# Properties predicted by machine learning for known or invented materials (not first-principles results)

Q: What does ML-r2SCAN meta-GGA give for CoMn3Mo2 [P63/mmc]?
A: The bare plasma frequency ωpl is 1.9 eV.